Machine-learning estimates:

| crystal | space group | theory | result |
|---|---|---|---|
| CsKCdF₄ | I4mm, #107 | ML-HSE | electronic dielectric constant 2.17 |
| SrTaO₂N | C222₁, #20 | ML-HSE | electronic dielectric constant 5.82 |
| CsZnAs | P-6m2, #187 | ML-r2SCAN and r2SCAN+rVV10 | electronic dielectric constant 8.2 |
| FeHfSbO₆ | P312, #149 | ML-HSE | electronic dielectric constant 4.51 |
| MoP₂O₆ | C2/c, #15 | ML-HSE | electronic dielectric constant 2.97 |
| Be2SnO4 | R-3 | ML-r2SCAN+U and HSE06 | electronic dielectric constant 3.13 |
| SrYAgS₃ | Pnma, #62 | ML-r2SCAN and r2SCAN+rVV10 | electronic dielectric constant 5.87 |
| Rb₃NaTiO₄ | P2₁/c, #14 | ML-r2SCANh | electronic dielectric constant 2.69 |
| Ca2HPtO4·H2O | P-1 | ML-HSE | electronic dielectric constant 3.63 |
| Ra2YTaO6 | R-3m | ML-PBE0 | electronic dielectric constant 4.01 |
| Ba2Sr2ThO9 | Pmma | ML-r²SCAN | electronic dielectric constant 3.62 |
| CsK₃Ni₂S₄ | Pm, #6 | ML-r²SCAN | ε_elec from r2SCAN 4.68 |
| CH₃KN₂O | Pbca, #61 | ML-HSE | electronic dielectric constant 2.44 |
| herbertsmithite (Cu₃Zn(OH)₆Cl₂) | - | ML-r2SCAN and HSE06 | electronic dielectric constant 3.15 |
| Cs₃Li₄Mg₂AlS₇ | I-42m, #121 | ML-HSEsol | electronic dielectric constant 3.72 |
| ordered Cd₀.₅Mg₀.₅S | Pmc2₁, #26 | ML-r²SCAN | electronic dielectric constant 4.49 |